# Approximate values from a learned model for materials that may not exist

crystal & space group & method & result \\
\hline
La3Ge6N11 & P1 & ML-r2SCAN, quasi-harmonic to first order & r²SCAN orientation-averaged coefficient of linear thermal expansion at 300 K 4.9 10⁻⁶/K \\
HfSn4As2O11 & Cmme & ML-DFT (r2SCAN) & average linear thermal expansion coefficient at 300 K 7.9 10⁻⁶/K \\
Ba2Pd4AgGe3 & P-4m2 & ML-r2SCAN, quasi-harmonic to first order & r²SCAN orientation-averaged coefficient of linear thermal expansion at 300 K 16.4 10⁻⁶/K \\
Y2B15Ga2 & R-3m & ML-r2SCAN, quasi-harmonic to first order & r²SCAN orientation-averaged coefficient of linear thermal expansion at 300 K 5.7 10⁻⁶/K \\
La2Ni4HgP3 & Fm-3m & ML-r2SCAN, quasi-harmonic to first order & r²SCAN orientation-averaged coefficient of linear thermal expansion at 300 K 15.8 10⁻⁶/K \\
hafnium germanate & Pmmm & ML-r2SCAN, quasi-harmonic to first order & r²SCAN orientation-averaged coefficient of linear thermal expansion at 300 K 4.7 10⁻⁶/K \\
La2GaSe & Cmcm & ML-r2SCAN+rVV10, quasi-harmonic to first order & r²SCAN orientation-averaged coefficient of linear thermal expansion at 300 K 11.2 10⁻⁶/K \\
LiCa10Al3Sb9P & Pnma & ML-r2SCAN+rVV10, quasi-harmonic to first order & r²SCAN orientation-averaged coefficient of linear thermal expansion at 300 K 13.9 10⁻⁶/K \\
Ga4SiO8 & C2/m & ML-DFT (r2SCAN) & average linear thermal expansion coefficient at 300 K 4.9 10⁻⁶/K \\
Zr2VSi2B4 & P6/mmm & ML-r2SCAN, quasi-harmonic to first order & r²SCAN orientation-averaged coefficient of linear thermal expansion at 300 K 6.9 10⁻⁶/K \\
Pt7C & P-43m & ML-DFT (r2SCAN) & average linear thermal expansion coefficient at 300 K 8.9 10⁻⁶/K \\
Nb2InN & P-3m1 & ML-r2SCAN, quasi-harmonic to first order & r²SCAN orientation-averaged coefficient of linear thermal expansion at 300 K 8.5 10⁻⁶/K \\
Cs21GeBi7P2 & P2/c & ML-r2SCAN+rVV10, quasi-harmonic to first order & r²SCAN orientation-averaged coefficient of linear thermal expansion at 300 K 29.2 10⁻⁶/K \\
Cs4LiH4Au & P-31m & ML-r2SCAN, quasi-harmonic to first order & r²SCAN orientation-averaged coefficient of linear thermal expansion at 300 K 32.0 10⁻⁶/K \\
Cu2AlO4 & I41/a & ML-DFT (r2SCAN) & average linear thermal expansion coefficient at 300 K 7.3 10⁻⁶/K \\
InZr3N5 & P63mc & ML-r2SCAN, quasi-harmonic to first order & r²SCAN orientation-averaged coefficient of linear thermal expansion at 300 K 6.2 10⁻⁶/K \\
selenium trioxide & Pmma & ML-DFT (r2SCAN) & average linear thermal expansion coefficient at 300 K 21.8 10⁻⁶/K \\
AuZn3 & Pm-3m & ML-DFT (r2SCAN) & average linear thermal expansion coefficient at 300 K 22.9 10⁻⁶/K \\
Zr6Sc2MnBi2Sb & P-62m & ML-r2SCAN+rVV10, quasi-harmonic to first order & r²SCAN orientation-averaged coefficient of linear thermal expansion at 300 K 9.5 10⁻⁶/K \\
Ba2Ti6CuB11O7 & P1 & ML-r2SCAN, quasi-harmonic to first order & r²SCAN orientation-averaged coefficient of linear thermal expansion at 300 K 7.1 10⁻⁶/K \\
YNb3N4 & C2/m & ML-r2SCAN, quasi-harmonic to first order & r²SCAN orientation-averaged coefficient of linear thermal expansion at 300 K 7.0 10⁻⁶/K \\
LiY6Ti3Ni2W2 & Immm & ML-r2SCAN, quasi-harmonic to first order & r²SCAN orientation-averaged coefficient of linear thermal expansion at 300 K 9.7 10⁻⁶/K \\
ditungsten nitride & Pbcn & ML-DFT (r2SCAN) & average linear thermal expansion coefficient at 300 K 4.9 10⁻⁶/K \\
Sb & P-3m1 & ML-r2SCAN+rVV10, quasi-harmonic to first order & r²SCAN orientation-averaged coefficient of linear thermal expansion at 300 K 12.0 10⁻⁶/K \\
Al9In3Fe4 & Fm-3m & ML-DFT (r2SCAN) & average linear thermal expansion coefficient at 300 K 14.8 10⁻⁶/K \\
BGaN2 & Pna21 & ML-DFT (r2SCAN) & average linear thermal expansion coefficient at 300 K 3.6 10⁻⁶/K \\
potassium rhodanide & Pnma & ML-DFT (r2SCAN) & average linear thermal expansion coefficient at 300 K 32.8 10⁻⁶/K \\
Nb4V4C7N & R3 & ML-r2SCAN, quasi-harmonic to first order & r²SCAN orientation-averaged coefficient of linear thermal expansion at 300 K 6.5 10⁻⁶/K \\
Na3CeAg3O5 & I4mm & ML-r2SCAN, quasi-harmonic to first order & r²SCAN orientation-averaged coefficient of linear thermal expansion at 300 K 14.1 10⁻⁶/K \\
SrYbF4 & I41/amd & ML-r2SCAN, quasi-harmonic to first order & r²SCAN orientation-averaged coefficient of linear thermal expansion at 300 K 19.3 10⁻⁶/K \\
CaYScTiO6 & Pc & ML-r2SCAN, quasi-harmonic to first order & r²SCAN orientation-averaged coefficient of linear thermal expansion at 300 K 8.9 10⁻⁶/K \\
RhPdGe2 & Pmc21 & ML-DFT (r2SCAN) & average linear thermal expansion coefficient at 300 K 10.9 10⁻⁶/K \\